Surrogate-model predictions

Fm-3m NaBr(100) on Fm-3m LaN(100) | estimated r2SCAN+rVV10 | work of interfacial separation: 0.35 J m⁻²
TiTe$_{2}$(0001) on top of YPd$_{3}$(111) | estimated r2SCAN+rVV10 | work of interfacial separation: 1.48 J m⁻²